However they are worded, all statements below give machine-learned estimates of the named method's results, not calculations or measurements. Some random noise has been added.

Within surrogate HSE06, the cluster binding energy (isolated neutral vacancy and dopants minus the neutral cluster) for the In2V complex in germanium comes to about 2.2 eV.
In the case of substitutional Hf on the Ge site adjacent to the C_Ge substitutional defect in SiGe, ordered as zinc blende (the real alloy is random), the pair binding energy (neutral charge states, negative if unbound) from surrogate HSE06 is 0.3 eV.
Property: neutral complex binding energy; system: Si (Fd-3m) with one Na atom in place of a host Si atom sitting right next to S substituting for Si; surrogate HSE06 value: 3.19 eV.
The surrogate HSE06 neutral complex binding energy for SiGe, ordered as zinc blende (the real alloy is random) containing the In-on-Si substitution and one Bi atom in place of a host Ge atom as nearest neighbours is 1.6 eV.
System: one Be atom in place of a host Si atom and a single Cr interstitial in adjacent positions in the SiGe (F-43m) lattice; functional: surrogate HSE06; complex binding energy (sum of the two neutral formation energies minus that of the neutral pair): about 2.2 eV.
When a cluster of three Mg and one In substituted next to a vacancy in germanium (remark: all defects neutral) is treated with surrogate HSE06, the overall binding energy is 4.2 eV.
Surrogate HSE06 puts the binding energy of the added interstitial for a cluster of four Be substituted next to a vacancy in Si with the C interstitial attached (remark: all defects neutral) at 2.19 eV.
The surrogate HSE06 functional places the neutral binding energy (referenced to the two isolated neutral defects, positive if pairing is favoured) for the first-neighbour pair formed by a vacant lattice site and Br at a site normally held by Ge in Ge (Fd-3m) at 2.50 eV.
For the neutral-pair binding energy of Ca occupying one Si site paired with a single Ru interstitial at nearest-neighbour distance in SiGe, ordered as zinc blende (the real alloy is random), surrogate HSE06 yields 2.5 eV.
In this work, the neutral-pair binding energy (positive when the pair is more stable than its separate neutral parts) for interstitial Mo in the first coordination shell of the Zr-on-Ge substitution in germanium at the surrogate HSE06 level is about 1.70 eV.
If surrogate HSE06 is used for a single Cr atom replacing Ge and an interstitial Ni atom on neighbouring sites in germanium, the resulting pair binding strength (energy by which the neutral pair lies below its separate neutral constituents) is about 1.39 eV.
This section concerns the first-neighbour pair formed by the Ta_i defect and S at an interstitial site in Ge, whose pair stabilization energy (energy saved by combining two neutral defects into a neutral complex) in surrogate HSE06 is about 0.7 eV.
Surrogate HSE06 pair binding energy (neutral charge states, negative if unbound) for a defect pair in Ge with substitutional H next to vanadium occupying one Ge site: about 1.8 eV.
Method: surrogate HSE06; property: pair stabilization energy (energy saved by combining two neutral defects into a neutral complex); structure: the nearest-neighbour pair of O occupying one Ge site and a single Cr atom replacing Ge in germanium; value: 2.27 eV.
The surrogate HSE06 prediction for the defect-pair binding energy (all species neutral, positive for attraction) of a pair of adjacent defects in germanium comprising one Mg atom in place of a host Ge atom and an extra Na atom between lattice sites is about 2.2 eV.
For one Pd atom in an interstitial position in the first coordination shell of a substitutional Co atom in Si, the defect binding energy (pair and separate parts all uncharged, positive means bound) expected from surrogate HSE06 is about 1.7 eV.
